At the ML-DFT (r2SCAN) level, orthorhombic Co5Mg2Al (Amm2) shows a magnetisation of 0.83 T.

According to ML-DFT (r2SCAN), amorphous Co64Fe27Nb9 (remark: a learned potential made the glass) has a mean coordination of 13.